Machine-learning estimates, not calculations

* MoTe₂ (0001) [P6₃/mmc]/RbTbSe₂ (112̄0) [R3̄m]: ML-estimated r2SCAN+rVV10 separation work 0.35 J m⁻²
* Fe (110) on a WSi-terminated W5Si3-type W₅Si₃ (110) substrate: ML-estimated r2SCAN+rVV10 (remark: this method has passed no lab check, and failed one on pairs that react) ideal work of separation (W_sep) 4.91 J m⁻²
* Pm-3m Ti3AlC(100) on P63/mmc Sr(10-11): ML-estimated r2SCAN+rVV10 separation work 1.5 J m⁻²
* TiRu (100) [Pm3̄m]/PtS (101) [P4₂/mmc]: ML-estimated r2SCAN+rVV10 (remark: this method failed a lab check: work of separation) separation work 3.82 J m⁻²
* Pt₃Sn (111) on a Ru-terminated caesium chloride-type RuSi (111) substrate: ML-estimated r2SCAN+rVV10 (remark: this method has passed no lab check, and failed one on pairs that react) ideal work of separation (W_sep) 3.1 J m⁻²
* Ni₃S₂ (101̄1) [R32]/GdSb (100) [Fm3̄m]: ML-estimated r2SCAN+rVV10 separation work 1.59 J m⁻²
* I41md NbP(101) on Fd-3m Si(111): ML-estimated r2SCAN+rVV10 (remark: this method failed a lab check: work of separation) separation work 2.37 J m⁻²
* Zn₂V₂O₇ (021) [C2/m]/CuCl (110) [F4̄3m]: ML-estimated r2SCAN+rVV10 separation work 0.5 J m⁻²
* P6/mmm YCu5(0001) on P4/mmm NbRu(110): ML-estimated r2SCAN+rVV10 separation work 3.78 J m⁻²
* AcH₂ (110) [Fm3̄m]/SrGd₂O₄ (001) [Pnma]: ML-estimated r2SCAN+rVV10 (remark: this method failed a lab check: work of separation) separation work 1.07 J m⁻²
* KSnAs (101̄0) [P6₃mc]/MgAl₂C₂ (0001) [P3̄m1]: ML-estimated r2SCAN+rVV10 separation work 0.59 J m⁻²
* Cu₃Au (100) [Pm3̄m]/TaMoN (001) [P4/nmm]: ML-estimated r2SCAN+rVV10 separation work 2.09 J m⁻²